ML-r2SCAN+rVV10 gives a-Nb2O5-ZrO2-TiO2-SiO2 (molar ratio 27.4:42:21.7:8.9) (remark: a learned potential made the glass) a Young's modulus of 97 GPa.
ML-r2SCAN+rVV10 gives a-SnO2-ZnO-HfO2 (molar ratio 58:32:10) (remark: a learned potential made the glass) a Young's modulus of 123 GPa.
ML-r2SCAN+rVV10 predicts that a-Te76S14Si10 (remark: a learned potential made the glass) has a Young's modulus of 18.0 GPa.
ML-r2SCAN+rVV10 gives a-Si0.92Al0.08O0.57N0.93 (remark: a learned potential made the glass) a Young's modulus of 193 GPa.
ML-r2SCAN+rVV10 predicts that a-Al55Zr23Se22 (remark: a learned potential made the glass) has a Young's modulus of 90 GPa.
ML-r2SCAN+rVV10 gives amorphous Ge11Te57Se32 (remark: a learned potential made the glass) a Young's modulus of 17.3 GPa.
ML-r2SCAN+rVV10 predicts that amorphous TeO2-doped B2O3 (9.5 mol% TeO2) (remark: a learned potential made the glass) has a Young's modulus of 31.1 GPa.
ML-r2SCAN+rVV10 predicts that a-Se82Ge11Sb7 (remark: a learned potential made the glass) has a Young's modulus of 13.5 GPa.
ML-r2SCAN predicts that amorphous Ni34Fe22B36Ga8 (remark: a learned potential made the glass; the modulus is about 15% above a fully relaxed glass's) has a Young's modulus of 171 GPa.
ML-r2SCAN+rVV10 predicts that a-Si0.49B0.37Al0.14O0.49N0.84 (remark: a learned potential made the glass) has a Young's modulus of 156 GPa.
ML-r2SCAN+rVV10 predicts that amorphous Si93La7 oxynitride with 52% N (remark: a learned potential made the glass) has a Young's modulus of 154 GPa.
ML-r2SCAN+rVV10 gives a-Ta2O5-ZrO2-MgO-Sc2O3 (molar ratio 25:36.5:28.4:10.1) (remark: a learned potential made the glass) a Young's modulus of 119 GPa.